formula  space group  functional  interband contribution to ε_2 at 5 eV
Ce4Ta10Tl2Rh5O30  Cm, No. 8  ML-r2SCAN+U  4.9